These calculated values have been blurred a little, so none is exact

{"compound": "alpha-quartz SiO2", "system": "As_Si-F_i complex", "method": "approximate HSE06", "remark": "F_i can rearrange into a lower defect", "binding energy in the neutral charge state [eV]": 4.62}
{"compound": "zinc-blende GaAs", "system": "Mg_Ga-V_As pair", "method": "approximate HSE06", "remark": "v_As can rearrange into a lower defect", "energy released by the reaction Mg_Ga(-1) + v_As(-1) → Mg_Ga–v_As(-2) [eV]": 0}
{"compound": "bixbyite In2O3", "space_group": "Ia-3", "system": "complex of Sn substituting for In and a V_In vacancy", "method": "approximate HSE06", "remark": "the host may rearrange around Sn_In–v_In(+1)", "complex binding energy, Sn_In(+1) + v_In(0) → Sn_In–v_In(+1) [eV]": 0.68}
{"compound": "diamond", "system": "boron at a carbon site beside boron on the carbon site", "method": "approximate HSE06", "neutral-state association energy [eV]": 1.8}
{"compound": "diamond-cubic Ge", "space_group": "Fd-3m", "system": "Ga on Ge's site next to interstitial H", "method": "approximate HSE06", "binding energy (positive if they attract) (Fermi level at the valence band's top) [eV]": 0.91}
{"compound": "rutile SnO2", "space_group": "P42/mnm", "system": "Zn substituting for Sn directly beside one Al atom in place of a host Sn atom", "method": "approximate HSE06", "complex binding energy with E_F at the conduction band's bottom [eV]": -0.66}
{"compound": "polar orthorhombic HfO2", "space_group": "Pca21", "system": "Al_Hf substitutional defect adjacent to Ta at a site normally held by Hf", "method": "approximate HSE06", "remark": "some electrons of Al_Hf–Ta_Hf(-4) may be the host's own; Al_Hf–Ta_Hf(-4) may not be converged; some electrons of Ta_Hf(-3) may be the host's own", "energy released by the reaction Al_Hf(-1) + Ta_Hf(-3) → Al_Hf–Ta_Hf(-4) [eV]": -0.15}
{"compound": "zinc-blende InP", "system": "C on P's site next to Cd on In's site", "method": "approximate HSE06", "remark": "C_P–Cd_In(+2) can rearrange into a lower defect; the host may rearrange around C_P–Cd_In(+2); C_P–Cd_In can rearrange into a lower defect", "pair binding energy (C_P(-1) + Cd_In(-1) + 4 h⁺ → C_P–Cd_In(+2)) [eV]": 0.51}
{"compound": "InGaZnO4", "space_group": "P2/m", "system": "nearest-neighbor pair of nitrogen replacing an oxygen atom and an Al_Zn substitution, an ordered alloy", "method": "approximate HSE06", "energy released by the reaction Al_Zn(+1) + N_O(0) → Al_Zn–N_O(+1) [eV]": -0.33}
{"compound": "wurtzite GaN", "system": "In_Ga-Sn_Ga complex", "method": "approximate HSE06", "binding energy associated with In_Ga(0) + Sn_Ga(+1) → In_Ga–Sn_Ga(+1) [eV]": 0.24}
{"compound": "alpha-SnO", "space_group": "P4/nmm", "system": "In on Sn's site next to K on Sn's site", "method": "approximate HSE06", "binding energy (positive if they attract) (Fermi level at mid-gap) [eV]": -0.24}
{"compound": "β-Si3N4", "space_group": "P63/m", "system": "complex of a missing nitrogen atom and a hydrogen atom at an interstitial site", "method": "approximate HSE06", "binding energy (positive if they attract) (Fermi level at the conduction band's bottom) [eV]": 0.08}
{"compound": "sinoite (Si2N2O)", "system": "B_Si substitutional defect in the first coordination shell of the O-on-N substitution", "method": "approximate HSE06", "binding energy in the neutral charge state [eV]": 5.64}
{"compound": "beta-Ga2O3", "space_group": "C2/m", "system": "Ge on the Ga sublattice directly beside H at an interstitial site", "method": "approximate HSE06", "binding energy (positive if they attract) (between neutral defects) [eV]": 0.84}
{"compound": "Hf0.5Zr0.5O2 in hafnia's polar orthorhombic form, with Hf and Zr in alternate (001) planes", "system": "first-neighbour pair formed by an empty O lattice site and Mg on the Hf sublattice", "method": "approximate HSE06", "energy gain upon Mg_Hf(-2) + v_O(+2) → Mg_Hf–v_O(0) [eV]": 1.62}
{"compound": "cubic Sc2O3", "space_group": "Ia-3", "system": "nearest-neighbor pair of the Sc vacancy and Mg replacing a Sc atom", "method": "approximate HSE06", "binding energy of the pair in charge state -1 [eV]": -0.03}
{"compound": "3C-SiC", "space_group": "F-43m", "system": "V_Si vacancy beside a N_C substitution", "method": "approximate HSE06", "remark": "v_Si can rearrange into a lower defect", "binding energy with pair and constituents neutral [eV]": 2.48}
{"compound": "wurtzite AlN", "system": "nearest-neighbour pair of Ti at a site normally held by Al and substitutional C on the N site", "method": "approximate HSE06", "binding energy (positive if they attract) (Fermi level at mid-gap) [eV]": 1.1}
{"compound": "wurtzite ZnO", "system": "oxygen vacancy beside substitutional nitrogen on the oxygen sublattice", "method": "approximate HSE06", "Fermi-level-dependent binding energy at the conduction band's bottom [eV]": 0.63}
{"compound": "hexagonal La2O3", "space_group": "P-3m1", "system": "complex of F on the O site and an extra, interstitial O atom", "method": "approximate HSE06", "remark": "the host may rearrange around F_O–O_i(+2); the host may rearrange around O_i(+2)", "binding energy at E_F = the host's own trapped hole's level [eV]": -1.63}
{"compound": "zinc-blende AlAs", "system": "nearest-neighbour configuration of H at an interstitial site and H at an interstitial site", "method": "approximate HSE06", "complex binding energy, H_i(-1) + H_i(+1) → H_i–H_i(0) [eV]": 1.86}
{"compound": "zinc-blende SiGe", "space_group": "F-43m", "system": "1NN complex of a single Si vacancy with P occupying one Ge site, an ordered alloy", "method": "approximate HSE06", "neutral-state association energy [eV]": 2.26}
{"compound": "monoclinic ZrO2", "system": "Y_Zr-Y_Zr pair", "method": "approximate HSE06", "charge-conserving binding energy for Y_Zr(0) + Y_Zr(0) → Y_Zr–Y_Zr(0) [eV]": 1.27}
{"compound": "alpha-Al2O3", "space_group": "R-3c", "system": "nearest-neighbor pair of a copper atom at an interstitial site and calcium on the aluminum site", "method": "approximate HSE06", "binding energy (positive if they attract) (Ca_Al(0) + Cu_i(+2) → Ca_Al–Cu_i(+2)) [eV]": 1.63}